Neural-network predictions for known or invented materials (not first-principles results):

Within ML-r²SCAN+rVV10, InS$_{2}$ in bilayer form (remark: this method failed a lab check) is found to have a work of separation of 0.29 J/m². Within ML-r²SCAN with HSE06 band edges, the Sc$_{3}$CoC$_{4}$/Cd$_{2}$SeTe (001) interface (remark: this method failed a lab check) is found to have an electron barrier of -0.2 eV. Within ML-r²SCAN+U, monoclinic Cd$_{6}$O$_{7}$F$_{5}$ [Pm] is found to have a hole mass of 5 m_e. Within ML-DFT-r2SCAN, Nb4CoRe2Ge [P42/mmc] is found to have a shear modulus of 99 GPa. Within ML-r²SCAN+rVV10 with HSE06 band edges, P4/nmm BaZrN2(001) on P3221 SiO2(10-10) is found to have a valence offset (film less substrate) of 3.5 eV. Within ML-r²SCAN+rVV10, Hf28Pd3Se9 [P21/m] is found to have an estimated band gap of 0.0 eV. Within ML-r²SCAN+rVV10, monoclinic Pb$_{2}$BiVO$_{6}$ [P2$_{1}$/c] is found to have a bulk modulus of 55 GPa. Within ML-DFT-r2SCAN, V2Pt4AuGa3 [P-4m2] is found to have a plasma frequency of 2.8 eV. Within ML-DFT-r2SCAN, PmPtAg [F-43m] is found to have a shear modulus of 25 GPa. Within ML-r²SCAN+rVV10, the interface between Au (111) and La$_{2}$SiO$_{5}$ (100) (remark: this method failed a lab check) is found to have a work of separation of 0.8 J/m². Within ML-r²SCAN with hybrid band edges, TiO$_{2}$ deposited on InAs (remark: a learned potential made the glass; this method failed a lab check) is found to have an electron barrier of 1.9 eV. Within ML-DFT-r2SCAN, Ti31S32 [Cm] is found to have a mean linear thermal expansion at 300 K of 10 ppm/K. tetragonal Rh$_{4}$Pt$_{5}$ [I4/mmm] was studied in ML-DFT-r2SCAN, where its resistivity at 300 K equals 10 μΩ cm. Within ML-RPBE, the (001) surface of FeSc2Ge2 [Pmma] is found to have an adsorption energy of OH by RPBE of -1.5 eV. The point defect $\mathrm{Zr_{La}}$ in tetragonal LaNbS$_{4}$ [I4$_{1}$/a] was studied in ML-DFT-HSE06 (remark: further charges may be stable), where its transition level above valence band (+1/0) equals 1.8 eV. Within ML-DFT-r2SCAN, monoclinic Al$_{3}$C$_{2}$N [Cm] is found to have a static dielectric constant of 12.